Rough figures, taken from calculations and perturbed at random

| Compound | Symmetry | Case | Method | Remark | Result |
|---|---|---|---|---|---|
| cubic C | Fd-3m | vacancy–magnesium defect pair (V(C)–Mg(C)) | approximate DFT-HSE06 | Mg_C–v_C(-3) may not be converged | charge-state transition level (2−/3−) under the CBM 0.78 eV |
| monoclinic ZrO2 | P21/c | hafnium–germanium defect pair (Hf(Zr)–Ge(Zr)) | approximate DFT-HSE06 | - | charge-state transition level (0/2−) under the CBM 1.13 eV |